Estimates, from a fitted model

Columns: ML-estimated band gap [eV]; ML-estimated polycrystalline bulk modulus [GPa]
monoclinic CdGaAgSe3 (Cm) = 1.6, 52
GaB3P4 = 2.1, 140
ZrNa2O3 = 5.6, 80
CsNaCl2 = 7.9, 19
Na2BeSnS4 = 2.9, 34
Co0.9Ni0.1TiO3 = 2.2, 180
Cs0.75Zr0.25GaS3 = 2.8, 23
Mg0.08Ti0.92O2 = 3.2, 190
ZnS0.7Se0.3 = 3.2, 74
CsNa2As = 0.70, 20
GeSe1.2O0.8 = 2.7, 23
K0.4Cs0.6SmSe2 = 2.8, 37
Al1.66Ga0.34O3 = 7.8, 230
MgTa2Al3B3O15 = 5.2, 170
SrSiZnS4 = 4.1, 45
La4Ge3Se6O6 = 2.5, 63
Sr3Al3W9N17 = 1.1, 240
Cu2Sn0.6Si0.4Se3 = 0.9, 65
NdMg2SiH8Pd = 1.7, 57
HoNi0.96Sb0.25N0.75 = 0.54, 140
Ru3Se2PF11 = 1.6, 36
Cs4Y2Pt3S4Se4 = 1.6, 29
Eu3PrWO9 = 3.0, 140
MnK2Ge2Se6 = 1.9, 22